ML-r2SCAN+U shifted to the HSE06 gap gives Sn4Mn3O10B (space group #38) a photon energy at which the direct absorption coefficient reaches 10 μm⁻¹ of 3.41 eV. ML-r2SCAN+rVV10 shifted to the HSE06 gap gives C8H14PdN4O6 (space group P21) a photon energy at which the direct absorption coefficient reaches 10 μm⁻¹ of 5.14 eV. ML-r2SCAN+rVV10 shifted to the HSE06 gap gives GdNaRb2Cl6 (space group #166) a photon energy at which the direct absorption coefficient reaches 10 μm⁻¹ of 7.10 eV. ML-r2SCAN+rVV10 shifted to the HSE06 gap predicts that N12H16FeO2S8 (space group #2) has a photon energy at which the direct absorption coefficient reaches 10 μm⁻¹ of 2.64 eV. ML-r2SCAN+rVV10 shifted to the HSE06 gap predicts that ordered Sr0.75Ca0.25Br2 (space group #139) has a photon energy at which the direct absorption coefficient reaches 10 μm⁻¹ of 6.31 eV. ML-r2SCAN+rVV10 shifted to the HSE06 gap predicts that LiLa2Cl7 (space group P21/m) has a photon energy at which the direct absorption coefficient reaches 10 μm⁻¹ of 6.15 eV. ML-r2SCAN+U shifted to the HSE06 gap gives KCa2TaTlVBr12 (space group P-1) a photon energy at which the direct absorption coefficient reaches 10 μm⁻¹ of 3.24 eV. ML-r2SCAN+rVV10 shifted to the HSE06 gap gives TaRbOI4 (space group #5) a photon energy at which the direct absorption coefficient reaches 10 μm⁻¹ of 2.31 eV. ML-r2SCAN+U shifted to the HSE06 gap predicts that NpCoBaO5 (space group #15) has a photon energy at which the direct absorption coefficient reaches 10 μm⁻¹ of 3.47 eV. ML-r2SCAN shifted to the HSE06 gap predicts that Na2KBN2 (space group #139) has a photon energy at which the direct absorption coefficient reaches 10 μm⁻¹ of 5.13 eV. ML-r2SCAN shifted to the HSE06 gap gives Bi2Ba2O2Se3 (space group #12) a photon energy at which the direct absorption coefficient reaches 10 μm⁻¹ of 2.44 eV. ML-r2SCAN shifted to the HSE06 gap predicts that Y2CaF8 (space group #5) has a photon energy at which the direct absorption coefficient reaches 10 μm⁻¹ of 10.12 eV.